Output of a DFT surrogate for possibly hypothetical materials (not simulated directly)

Crystal; Space group; System; Theory; Thermal diffusivity of the lattice [mm²/s]
BaGa2O4; Pmmn; at 300 K; ML-r²SCAN+U; 1.55
AlAs3(PO4)6; R3; at 300 K; ML-r2SCAN; 1.00
Ac2O3; Fddd; at 300 K; ML-r²SCAN+rVV10; 2.26
TaV2O6(PO4); P4/n; at 300 K; ML-r²SCAN+U; 2.49
Bi2B6O9; C2; at 300 K; ML-r²SCAN+U; 2.68
SrSn3Te4; P312; at 300 K; ML-r²SCAN+rVV10; 0.71
LiAlV2O7; C2; at 300 K; ML-r2SCAN; 1.08
Li2Pd(SO4)2; P-1; at 300 K; ML-r2SCAN; 1.67
Ba4OSe3; Pmmm; at 300 K; ML-r²SCAN+rVV10; 1.33
Sr4CrWS8; C2/m; at 300 K; ML-r²SCAN+U; 0.93
CsSrAsO3; P3; at 300 K; ML-r2SCAN; 0.74
HgCdTe2; R3m; at 300 K; ML-r²SCAN+rVV10; 0.85
barium magnesium tantalate; P-3m1; at 300 K; ML-r²SCAN+U; 2.51
Sc3Ag6Bi3Se4S8; Cm; at 300 K; ML-r²SCAN+rVV10; 0.322
RbGaP2; P21; at 300 K; ML-r2SCAN; 1.51
Ti3CrFe10O24; Pbcn; at 300 K; ML-r²SCAN+U; 1.72
strontium pyroantimonate weberite; -; at 300 K; ML-r2SCAN; 1.63
LiKSeO3; P212121; at 300 K; ML-r2SCAN; 0.46
LaV(AsO4)2; C2; at 300 K; ML-r²SCAN+U; 1.11
Ni2FeAsO6; R3; at 300 K; ML-r²SCAN+U; 4.5
SnYGe4N7; P63mc; at 300 K; ML-r2SCAN; 4.7
TiCoFeGa; F-43m; at 300 K; ML-r2SCAN; 12.8
Cs2GaH3P4O14; P21/c; at 300 K; ML-r2SCAN; 0.51
gadolinium oxyselenide; P-3m1; at 300 K; ML-r2SCAN; 6.7
Sr3Mg3Ta2NiGe6O24; P21; at 300 K; ML-r²SCAN+U; 0.84
Y2CuHfO6; P21/c; at 300 K; ML-r2SCAN; 1.20
KAgThF6; P-3; at 300 K; ML-r2SCAN; 0.49
La16Se3S9N8; C2/m; at 300 K; ML-r²SCAN+rVV10; 1.84
Sr2Co2SiO7; P21; at 300 K; ML-r2SCAN; 0.93
CsNpTe2; P63/mmc; at 300 K; ML-r2SCAN; 1.92
Sr5Ag2O8; C2; at 300 K; ML-r2SCAN; 1.42
Ca4Zr3SnTe4O24; F222; at 300 K; ML-r2SCAN; 1.07